{"formula": "LaCoAl", "sg": "P2_1/c", "xc": "ML-r2SCAN", "Im ε_inter at ħω = 5 eV": 7.5}